Surrogate-model predictions

| formula | functional | remark | interfacial work of separation [J/m²] |
|---|---|---|---|
| hexagonal Nb5N6 (0001) grown on C15 YPt2 (111) | ML-estimated r2SCAN+rVV10 | - | 4.02 |
| V(110) on ReO3(110) (rhenium trioxide structure) | ML-estimated r2SCAN+rVV10 | this method has passed no lab check, and failed one on pairs that react | 3.84 |
| rutile RuO2 (110) grown on monoclinic Sc2Si2O7 (010) | ML-estimated r2SCAN+rVV10 | this method failed a lab check: work of separation | 0.96 |
| Pm-3m YPt3(100) on Fm-3m YSe(100) | ML-estimated r2SCAN+rVV10 | - | 3.35 |
| orthorhombic Ir2Si (001) grown on L12 ThRh3 (100) | ML-estimated r2SCAN+rVV10 | - | 4.45 |
| bcc Ra (110) grown on cubic LiBr (100) | ML-estimated r2SCAN+rVV10 | this method failed a lab check: work of separation | 0.34 |
| K (110) on a corundum-structured Al2O3 (01−12) substrate | ML-estimated r2SCAN+rVV10 | this method failed a lab check: a work of adhesion's change between two substrates | 0.46 |
| R-3m Y2C(0001) on R-3m PtCoO2(0001) | ML-estimated r2SCAN+rVV10 | - | 5.91 |
| cubic Yb (111) grown on cubic RuAl (110) | ML-estimated r2SCAN+rVV10 | - | 2.77 |
| trigonal Ta2C (0001) grown on CaCu5-type YCo5 (11-21) | ML-estimated r2SCAN+rVV10 | - | 4.8 |
| rhombohedral PdCoO2 (0001) grown on tetragonal Hf3Ge2 (110) | ML-estimated r2SCAN+rVV10 | - | 5.4 |
| Ia-3 Lu2O3(110) on Ia-3 In2O3(110) | ML-estimated r2SCAN+rVV10 | - | 2.78 |
| La (001) on a C49-structured TiSi2 (010) substrate | ML-estimated r2SCAN+rVV10 | this method has passed no lab check, and failed one on pairs that react | 2.64 |
| Fm-3m Ca(100) on I4/mmm TiGa3(001) | ML-estimated r2SCAN+rVV10 | - | 2.02 |
| P6/mmm SrPd5(10-10) on Pm-3m Cu3Au(110) | ML-estimated r2SCAN+rVV10 | - | 3.11 |
| Fm-3m Co2FeAl(100) on Fm-3m Fe3Si(100) | ML-estimated r2SCAN+rVV10 | - | 5.79 |